Surrogate-model predictions for real and hypothetical materials (not first-principles results):

ML-r2SCAN with HSE06 band edges run on Sr2BN2F in Pnma, La on Sr's site, in the growth that favours it most (remark: further charges may be stable) finished: formation energy (charge +1, Fermi level at VBM) = -2.32 eV